Surrogate-model predictions (not first-principles results).

When calcium sulfate (010) with a phosphorus (010) overlayer is calculated with ML-r2SCAN+rVV10 (remark: this method failed a lab check), the work of separation is 0.25 J/m².
We ran ML-HSE06 on Li3Mn2NbNi4O18P3 (R-3c) and found that its predicted band gap is 3.50 eV.
We ran ML-r2SCAN+rVV10 on Ca15.4Si12.3Zr10.8O61.5 glass (remark: a learned potential made the glass) and found that its density is 3.54 g/cm³.
We ran ML-HSE06 on Ga3HSc (Pm-3m) and found that its predicted band gap is 0.00 eV.
We ran ML-r2SCAN+rVV10 on antimony-phosphorus-selenium glass (24 at.% Sb, 9 at.% P and 67 at.% Se) (remark: a learned potential made the glass) and found that its Young's modulus is 18.2 GPa.
We ran an ML model of a dielectric-dependent hybrid + SOC on the junction between sodium niobate and KxAg1−xNbO3 (x = 0.5) grown on NdGaO3(001) (remark: this method failed a lab check) and found that its hole barrier from the first layer into the second is -0.80 eV.
We ran ML-r²SCAN on NaPu2S3 (R-3m) and found that its bulk modulus is 54 GPa.
We ran ML-r2SCAN with HSE06 band edges on the point defect Pb_{Bi} in AcBi3O9Te (P63) (growth conditions giving the lowest defect formation energy) (remark: further charges may be stable) and found that its formation energy with Fermi level in mid gap is 0.18 eV.
When ZrCr2 on β-Ga2O3(010) is calculated with ML-r2SCAN with HSE06 band edges (remark: this method failed a lab check), the electron barrier is 0.26 eV.
We ran ML-r2SCAN+rVV10 with HSE06 band edges on single-layer tin selenide contacted by tantalum disulfide (remark: this method failed a lab check) and found that its electron barrier is 1.57 eV.
When In3La5Se18Ti6 (C2/m) is calculated with ML-HSE06, the predicted band gap is 0.68 eV.
When In0.4375Al0.125Ga0.4375As/Cd0.5625Mg0.4375S0.9375Te0.0625 on InP(001) is calculated with ML-HSE06 + SOC (remark: this method failed a lab check), the electron barrier from the first layer into the second is 0.31 eV.